Estimated by a model fitted to DFT

Q: What does ML-estimated r²SCAN+rVV10 give for In(110)/RbHoO2(10-11) (remark: this method failed a lab check: work of separation)?
A: The work of separation (WoS) is 0.51 J m-2.

Task: estimate the ML-estimated r²SCAN+rVV10 result for Fm-3m Pb(111) on P-3m1 Sb2Te(0001).
Answer: work of separation (WoS) 0.55 J m-2

Q: What does ML-estimated r²SCAN+rVV10 give for Fm-3m HoS(100) on I4/m Ti5Se4(110)?
A: The work of separation (WoS) is 1.01 J m-2.

Task: estimate the ML-estimated r²SCAN+rVV10 result for SrMnO3(100)/Sr2TiO4(001).
Answer: work of separation (WoS) 2.99 J m-2

Task: estimate the ML-estimated r²SCAN+rVV10 result for Hg3S2Cl2(100)/NaBr(100).
Answer: work of separation (WoS) 0.27 J m-2

Q: What does ML-estimated r²SCAN+rVV10 give for CoSi(100)/YInO3(10-10) (remark: this method failed a lab check: work of separation)?
A: The work of separation (WoS) is 1.68 J m-2.

Task: estimate the ML-estimated r²SCAN+rVV10 result for In2S3(001)/Gd3NbO7(010).
Answer: work of separation (WoS) 0.85 J m-2

Q: What does ML-estimated r²SCAN+rVV10 give for NbSb2(001)/YB12(100)?
A: The work of separation (WoS) is 3.5 J m-2.

Task: estimate the ML-estimated r²SCAN+rVV10 result for RbTbSe2(10-14)/Sr2Ge(010).
Answer: work of separation (WoS) 0.83 J m-2

Q: What does ML-estimated r²SCAN+rVV10 give for Im-3m Nb(110) on Fd-3m Bi2Ru2O7(111)?
A: The work of separation (WoS) is 4.8 J m-2.

Q: What does ML-estimated r²SCAN+rVV10 give for the Sr-terminated SrMoO3(001)/RuAl(110) interface (remark: this method has passed no lab check, and failed one on pairs that react)?
A: The interfacial cleavage energy is 1.21 J m-2.

Q: What does ML-estimated r²SCAN+rVV10 give for AlGaN2(010) [wurtzite (10-10)]/RbHoS2(10-11)?
A: The work of separation (WoS) is 0.72 J m-2.

Q: What does ML-estimated r²SCAN+rVV10 give for In(101)/Pd2Ge(11-21)?
A: The work of separation (WoS) is 1.78 J m-2.

Q: What does ML-estimated r²SCAN+rVV10 give for ZrW2(100)/TiIr3(110)?
A: The work of separation (WoS) is 6 J m-2.

Q: What does ML-estimated r²SCAN+rVV10 give for Mo3Si(110)/GaAs(110) (remark: this method failed a lab check: work of separation)?
A: The work of separation (WoS) is 3.12 J m-2.

Q: What does ML-estimated r²SCAN+rVV10 give for Fm-3m Au(110) on Pn-3m Ag2O(110) (remark: this method failed a lab check: work of separation)?
A: The work of separation (WoS) is 1.81 J m-2.

Task: estimate the ML-estimated r²SCAN+rVV10 result for NiSb2(010)/BaNb2O6(010) (remark: this method failed a lab check: work of separation).
Answer: work of separation (WoS) 0.59 J m-2

Q: What does ML-estimated r²SCAN+rVV10 give for LuS(100)/HfN(100)?
A: The work of separation (WoS) is 1.08 J m-2.

Task: estimate the ML-estimated r²SCAN+rVV10 result for In(101)/cubic C(111) (remark: this method failed a lab check: work of separation).
Answer: work of separation (WoS) 2.74 J m-2

Task: estimate the ML-estimated r²SCAN+rVV10 result for Cu(111)/HfS2(0001) (remark: this method failed a lab check: work of separation).
Answer: work of separation (WoS) 0.73 J m-2

Task: estimate the ML-estimated r²SCAN+rVV10 result for NbIr(110)/MgB2(10-11).
Answer: work of separation (WoS) 4.32 J m-2

Task: estimate the ML-estimated r²SCAN+rVV10 result for Ni3N(11-21)/RbDyS2(0001) (remark: this method failed a lab check: work of separation).
Answer: work of separation (WoS) 0.45 J m-2

Q: What does ML-estimated r²SCAN+rVV10 give for Mo(110)/ZrS(001)?
A: The work of separation (WoS) is 2.45 J m-2.

Q: What does ML-estimated r²SCAN+rVV10 give for Fm-3m Pt(100) on R-3m RbSmS2(11-20) (remark: this method failed a lab check: work of separation)?
A: The work of separation (WoS) is 1.84 J m-2.